Surrogate-model predictions

m-HfO2, complex of Sn on the Hf sublattice and the Co_i defect at nearest-neighbour separation by ML-HSE06 => reaction energy gain for Sn_Hf(0) + Co_i(0) → Sn_Hf–Co_i(0) 0.31 eV